The following values are all machine-learning estimates of the named functional's results, rather than calculations or measurements. Some random noise has been added.

Here the segregation energy per dopant atom for a single oxygen interstitial where Bi meets SiGe(001) (remark: an idealized interface) is given by ML-predicted r²SCAN as -0.5 eV.
The segregation energy (negative when the best interface site is more stable than a site inside the semiconductor) for the sulfur-on-Si substitution at the interface that SiGe(110) forms with W (remark: an idealized interface), according to ML-predicted r²SCAN, is -2.04 eV.
ML-predicted r²SCAN puts the interfacial work of separation (both surfaces relaxed, impurity retained by the one that binds it more strongly) for Ir(111) on RuO2(101) with 1.0e15 atoms/cm² of silicon where the two meet (remark: not checked against measurements) at 3.12 J m⁻².
For the complex binding energy (neutral pair from neutral constituents, positive means attraction) for O on Si's site next to interstitial Ta in diamond cubic Si (Fd-3m), the ML-predicted HSE06 value is 2.5 eV.
The ML-predicted r²SCAN result for the relaxed work of separation (cost per unit area of detaching the film, with the impurity on the more favourable face) of the interface between W(110) and TiN(110) containing 13.2 oxygen atoms per square nanometre (remark: not checked against measurements) is 2.1 J m⁻².
The interfacial segregation energy (energy at the preferred interface site, taking the semiconductor interior as zero) that ML-predicted r²SCAN assigns to a single gold interstitial at the interface between GdSi2 and Si(110) (remark: an idealized interface) is -3.8 eV.
At the ML-predicted HSE06 level, the pairing energy for neutral pair from neutral constituents (positive if bound) for Re_Si-Te_O in zircon (ZrSiO₄) is 2.1 eV.
Turning to a pair made of the C interstitial and the Li interstitial ($\mathrm{C_{i}}$–$\mathrm{Li_{i}}$) in beta-Si$_3$N$_4$, the ML-predicted HSE06 pairing energy for neutral pair from neutral constituents (> 0 is attractive) amounts to 3.13 eV.
In the ML-predicted r²SCAN description of one indium atom in place of a host Ge atom at the buried interface of NbO-covered Ge(111) (remark: an idealized interface), the solute segregation energy (energy with the dopant at its preferred interface site less that with it in the semiconductor) is -1.99 eV.
